amorphous Zr87Hf7Mg6 oxide
functional: ML-r2SCAN+rVV10
remark: a learned potential made the glass
formation energy: -3.64 eV/atom